BaAu2Sb (Cmcm) / ML-r2SCAN meta-GGA / plasma frequency: 3.4 eV